Machine-learning estimates, not calculations

cubic TiRu (100) with a tetragonal Zr2Si (001) overlayer
functional: ML-r²SCAN+rVV10
separation work: 5.72 J/m²

Pm-3m RbCaF3(110) on P4/nmm LaCuOSe(100)
functional: ML-r²SCAN+rVV10
separation work: 0.86 J/m²

rhombohedral RbHoO2 (10-14) with a rhombohedral NaLuS2 (0001) overlayer
functional: ML-r²SCAN+rVV10
separation work: 0.72 J/m²

I4/mmm Pt2Si(101) on P63/mmc ZrNi3(10-10)
functional: ML-r²SCAN+rVV10
separation work: 3.57 J/m²